formula; space group; case; functional; WF [eV]
YTi3In12N15; P4/nmm; (001) surface; ML-r²SCAN; 3.6
MgPd2Al9; No. 141; (411) slab; ML-r²SCAN; 4.2
La3AlIn2Ag3Pt; No. 12; (010) slab; ML-r²SCAN; 3.6
RuCo2Si3; No. 19; (012) slab; ML-r²SCAN; 5.0